Machine-learning estimates, not calculations

WC-type ZrTe(11-20) grown on cubic LaTe(100)
functional: surrogate r²SCAN+rVV10
work of separation per unit area: 0.98 J/m²

tetragonal Y2BiO2(101) grown on tetragonal CoPt(100)
functional: surrogate r²SCAN+rVV10
work of separation per unit area: 2.36 J/m²

P-6m2 MoC(10-10) on Pm-3m FeNi3(100)
functional: surrogate r²SCAN+rVV10
work of separation per unit area: 5.55 J/m²

CrB-type NiB(111) grown on tetragonal BaS3(100)
functional: surrogate r²SCAN+rVV10
remark: this method failed a lab check: work of separation
work of separation per unit area: 1.06 J/m²

orthorhombic VB(010) grown on hexagonal NbB2(0001)
functional: surrogate r²SCAN+rVV10
work of separation per unit area: 5.81 J/m²

cubic ZnS(110) grown on rutile-type CoF2(100)
functional: surrogate r²SCAN+rVV10
work of separation per unit area: 0.29 J/m²

P-6m2 NbN(10-10) on Cmcm YGe3(001)
functional: surrogate r²SCAN+rVV10
work of separation per unit area: 1.48 J/m²

hexagonal TaSi2(10-10) grown on trigonal Sc2C(01-11)
functional: surrogate r²SCAN+rVV10
work of separation per unit area: 3.09 J/m²

tetragonal ZrH2(101) grown on tetragonal Ta2B(001)
functional: surrogate r²SCAN+rVV10
work of separation per unit area: 3.25 J/m²

TiAl3-type NbGa3(101) grown on cubic SrPd2(100)
functional: surrogate r²SCAN+rVV10
work of separation per unit area: 2.67 J/m²

Pd(111) on Ta2C(0001) (anti-CdI2 structure)
functional: surrogate r²SCAN+rVV10
remark: this method has passed no lab check, and failed one on pairs that react
interface separation energy: 5.62 J/m²

Pnma Ru4Si3(001) on Pnma Ru2Si(100)
functional: surrogate r²SCAN+rVV10
work of separation per unit area: 4.98 J/m²

monoclinic TaAs2(20-1) grown on tetragonal TaP(001)
functional: surrogate r²SCAN+rVV10
work of separation per unit area: 4.1 J/m²

tetragonal CoSn2(110) grown on yellow TlI(010)
functional: surrogate r²SCAN+rVV10
remark: this method failed a lab check: work of separation
work of separation per unit area: 0.46 J/m²

cubic Ta3Al2C(100) grown on monoclinic Nb2Se(001)
functional: surrogate r²SCAN+rVV10
work of separation per unit area: 2.38 J/m²

hexagonal close-packed Os(10-11) grown on cubic ZrN(100)
functional: surrogate r²SCAN+rVV10
work of separation per unit area: 3.54 J/m²